Surrogate-model predictions

compound; symmetry; case; functional; migration barrier [eV]
tetragonal STO; I4/mcm, tetragonal; nickel hopping between interstitial positions, +1 charge state; ML-estimated HSE; 1.7
polar orthorhombic hafnia; Pca21, orthorhombic; selenium hopping between interstitial positions, neutral; ML-predicted HSE; 1.07
Ga2O3; C2/m; C migration by the vacancy mechanism, β-phase, on Ga's site, paired with a vacancy of Ga, charge -2; ML-r²SCAN; 3.08
wurtzite beryllia; P63mc, hexagonal; tungsten hopping between interstitial positions, +2 charge state; surrogate r²SCAN; 2.09